# Machine-learning estimates for possibly hypothetical materials

Task: estimate the ML model of a learned potential result for non-crystalline Si12Te59Se29 (at.%).
Answer: specific mass 4.83 g/cc

Q: What does an ML model of a dielectric-dependent hybrid with spin–orbit coupling give for the Sr0.5Pb0.5ZrO3–KTa0.5Nb0.5O3 heterointerface, pseudomorphic on KTa0.5Nb0.5O3(001) (remark: this method failed a lab check)?
A: The E_c(KTa0.5Nb0.5O3) - E_c(Sr0.5Pb0.5ZrO3) is -1.76 eV.

Task: estimate the ML-HSE06 result for the (0001) AgCs5Sb2 surface [R-3m] (from the bulk band edges).
Answer: ionization potential 2.15 eV

Q: What does ML-HSE06 give for TlCd3O5H4F3 [P1]?
A: The predicted energy band gap is 2.56 eV.

Q: What does ML-r²SCAN, from the Fermi surface give for Sr2Rh3V9 [Cmcm]?
A: The mean plasma frequency is 1.96 eV.

Q: What does ML-r2SCAN give for a TaIr/gallium phosphide (100) Schottky contact?
A: The interfacial energy is 1.10 J/m2.

Task: estimate the ML-r²SCAN with HSE06's shift result for non-crystalline (Al2O3)0.305(HfO2)0.473(La2O3)0.221 (remark: a learned potential made the glass; this method failed a lab check).
Answer: predicted Tauc optical gap 5.75 eV

Task: estimate the ML-r²SCAN+rVV10 with HSE06 band edges result for Pmmm KAuO2(010) on Pm-3m LaAlO3(110).
Answer: E_v(KAuO2) - E_v(LaAlO3) 2.77 eV